Learned estimates of DFT results for possibly hypothetical materials.

| compound | symmetry | theory | resistivity × MFP along the best axis [×10⁻¹⁶ Ω m²] |
|---|---|---|---|
| Ti16SiAs10 | No. 166 | ML-DFT (r2SCAN) | 24.3 |
| Hf8NiCu3 | No. 123 | ML-DFT (r2SCAN) | 14.6 |
| LaMg3Cu8 | No. 160 | ML-DFT (r2SCAN) | 13.8 |
| NiSiP2 | No. 122 | ML-DFT (r2SCAN) | 20.4 |
| HfAs2 | No. 58 | ML-DFT (r2SCAN) | 55.5 |
| La3Co2Si4 | No. 12 | ML-DFT (r2SCAN) | 25.0 |
| Zn2GaCr3Te8 | No. 166 | ML-r2SCAN+rVV10 | 428 |
| Y2Fe2Co3B4 | No. 69 | ML-DFT (r2SCAN) | 20.6 |
| Hf2Ti4In3N3 | No. 15 | ML-DFT (r2SCAN) | 18.5 |
| CaZn2Ge2 | No. 129 | ML-DFT (r2SCAN) | 14.8 |
| NRh3 | P4/mmm | ML-DFT (r2SCAN) | 5.48 |
| Ra4Cu3Ag5Se | I4/m | ML-DFT (r2SCAN) | 27.4 |